Estimated by a model fitted to DFT

{"formula": "Ti(0001) [P6_3/mmc]/SiO2(101) [I-42d] junction", "xc": "estimated r2SCAN+rVV10", "remark": "this method failed a lab check: work of separation", "W_sep [J/m²]": 3.22}
{"formula": "Fm-3m PtIn2(110) on Cmcm VB(010)", "xc": "estimated r2SCAN+rVV10", "W_sep [J/m²]": 3.14}
{"formula": "Rh(111) on MoO2(010) (tugarinovite structure)", "xc": "estimated r2SCAN+rVV10", "remark": "this method has passed no lab check, and failed one on pairs that react", "W_sep [J/m²]": 1.96}
{"formula": "SrHg(100) [Pm-3m]/TlBiS2(01-12) [R-3m] junction", "xc": "estimated r2SCAN+rVV10", "remark": "this method failed a lab check: work of separation", "W_sep [J/m²]": 1.81}
{"formula": "LiNbO2(0001) [P6_3/mmc]/GaN(11-20) [P6_3mc] junction", "xc": "estimated r2SCAN+rVV10", "W_sep [J/m²]": 1.36}
{"formula": "CuAl2(110) [I4/mcm]/PaN(111) [Fm-3m] junction", "xc": "estimated r2SCAN+rVV10", "W_sep [J/m²]": 3.03}
{"formula": "Pm-3m MgPd(110) on I-42d AgGaSe2(101)", "xc": "estimated r2SCAN+rVV10", "remark": "this method failed a lab check: work of separation", "W_sep [J/m²]": 1.29}
{"formula": "Fm-3m LaSb(100) on Fm-3m Cu(111)", "xc": "estimated r2SCAN+rVV10", "W_sep [J/m²]": 1.74}
{"formula": "ThGe(100) [Fm-3m]/ScSe(100) [Fm-3m] junction", "xc": "estimated r2SCAN+rVV10", "W_sep [J/m²]": 0.93}
{"formula": "Ir2Si(001) [Pnma]/CuGaS2(101) [I-42d] junction", "xc": "estimated r2SCAN+rVV10", "remark": "this method failed a lab check: work of separation", "W_sep [J/m²]": 1.72}
{"formula": "NdCuS2(001) [P2_1/c]/PbS(111) [Fm-3m] junction", "xc": "estimated r2SCAN+rVV10", "W_sep [J/m²]": 0.45}
{"formula": "BaNiF6(11-20) [R-3m]/PbF2(111) [Fm-3m] junction", "xc": "estimated r2SCAN+rVV10", "W_sep [J/m²]": 0.6}
{"formula": "Pm-3m SrTl(111) on Fm-3m Ni(100)", "xc": "estimated r2SCAN+rVV10", "W_sep [J/m²]": 2.44}
{"formula": "Pm-3m FeCo(110) on P42/mnm Bi2MgO6(110)", "xc": "estimated r2SCAN+rVV10", "remark": "this method failed a lab check: work of separation", "W_sep [J/m²]": 4.68}
{"formula": "InBO3(10-14) [R-3c]/CdSe(11-20) [P6_3mc] junction", "xc": "estimated r2SCAN+rVV10", "W_sep [J/m²]": 0.38}
{"formula": "La10Si8O3(10-10) [P6/mmm]/Ta2C(0001) [P-3m1] junction", "xc": "estimated r2SCAN+rVV10", "W_sep [J/m²]": 3.01}